NiIr2Sb3 in No. 4 by ML-r2SCAN+rVV10 -> incompressibility 163 GPa
V5Cu2O11 in No. 2 by ML-r2SCAN+U -> incompressibility 144 GPa
Fr2AlTe3MoO14 in R3m by ML-r2SCAN+U -> incompressibility 132 GPa
Zn3MgS4 in No. 161 by ML-r2SCAN -> incompressibility 73 GPa